Machine-learning estimates, not calculations

Compound	Functional	Remark	Result
TlCl(100) deposited on Cs2PbCl6(100)	surrogate r2SCAN+rVV10	-	separation work 0.18 J/m²
ScB2(0001) deposited on SrSe(100)	surrogate r2SCAN+rVV10	this method failed a lab check: work of separation	separation work 0.93 J/m²
Cr3C2(100) deposited on Sr2Nb2O7(010)	surrogate r2SCAN+rVV10	this method failed a lab check: work of separation	separation work 1.85 J/m²
Os(0001)/CuAl2-type Ni2B(101)	surrogate r2SCAN+rVV10	this method has passed no lab check, and failed one on pairs that react	ideal work of separation (W_sep) 5.16 J/m²
AgMg(110)/Sc-terminated aluminium diboride-type ScB2(11−21)	surrogate r2SCAN+rVV10	this method has passed no lab check, and failed one on pairs that react	ideal work of separation (W_sep) 1.56 J/m²
CaZn2As2(10-11) deposited on Cu2CdGeS4(010)	surrogate r2SCAN+rVV10	-	separation work 0.49 J/m²
Fm-3m DyH2(111) on P42/mnm SnO2(100)	surrogate r2SCAN+rVV10	this method failed a lab check: work of separation	separation work 2.59 J/m²
Cmc21 BaZnF4(010) on Fddd Sc2Te3(001)	surrogate r2SCAN+rVV10	-	separation work 0.72 J/m²
cubic CsPbBr3(110) deposited on LaInO3(001)	surrogate r2SCAN+rVV10	-	separation work 0.75 J/m²
TaTe4(100) deposited on PbTe(110)	surrogate r2SCAN+rVV10	this method failed a lab check: work of separation	separation work 0.45 J/m²
CoSn(20-21) deposited on SrZn2As2(10-11)	surrogate r2SCAN+rVV10	this method failed a lab check: work of separation	separation work 1.08 J/m²
Ba2Nb5O9(001) deposited on SrHBr(001)	surrogate r2SCAN+rVV10	this method failed a lab check: work of separation	separation work 0.59 J/m²
BaO(100) deposited on MgGeP2(001)	surrogate r2SCAN+rVV10	-	separation work 1.51 J/m²
Nb(110) deposited on Sb2Te(0001)	surrogate r2SCAN+rVV10	-	separation work 2.41 J/m²
Ti3B4(001) deposited on PtGe(001)	surrogate r2SCAN+rVV10	-	separation work 3.53 J/m²
PdCu3(110) deposited on Th2N2Te(101)	surrogate r2SCAN+rVV10	this method failed a lab check: work of separation	separation work 1.67 J/m²
Fe(110)/scheelite-type CaMoO4(112)	surrogate r2SCAN+rVV10	this method failed a lab check: a work of adhesion's change between two substrates	ideal work of separation (W_sep) 1.06 J/m²
LiF(100) deposited on LaSeF(10-10)	surrogate r2SCAN+rVV10	-	separation work 0.32 J/m²
WP2(010) deposited on V3Si(100)	surrogate r2SCAN+rVV10	-	separation work 3.66 J/m²
Fm-3m PbSe(100) on I4/mcm RbN3(101)	surrogate r2SCAN+rVV10	-	separation work 0.24 J/m²
FeAl6(001) deposited on LiO(10-10)	surrogate r2SCAN+rVV10	this method failed a lab check: work of separation	separation work 4.17 J/m²
PtIn2(110) deposited on ScNiBi(110)	surrogate r2SCAN+rVV10	this method failed a lab check: work of separation	separation work 2.37 J/m²
ZrSi(001) deposited on Bi2TeO6(110)	surrogate r2SCAN+rVV10	this method failed a lab check: work of separation	separation work 2.84 J/m²
InSb(100) deposited on Ca3SiO(100)	surrogate r2SCAN+rVV10	-	separation work 1.25 J/m²